Neural-network predictions for known or invented materials (not first-principles results):

Compound; Space group; Method; Im ε_inter at ħω = 1.5 eV
Ag3Pt4Ge4; Pnnm; ML-r2SCAN; 25.1
orthorhombic NdAuP2; Pnma, no. 62; ML-r2SCAN; 14.1
tetragonal WFeAs2; I4/mmm, no. 139; ML-r2SCAN; 26.0
orthorhombic La4Mg8In4AgSn6; Cmm2, no. 35; ML-r2SCAN; 30.8
tetragonal Na2Ga7Ge; P-4m2, no. 115; ML-r2SCAN; 24.0
Hf2ZrIn15Co3; P4/mmm; ML-r2SCAN; 31.0
PrYAu2Ga2; P-3m1; ML-r2SCAN; 21.5
monoclinic Sr2AlSn; P21/m, no. 11; ML-r2SCAN; 14.6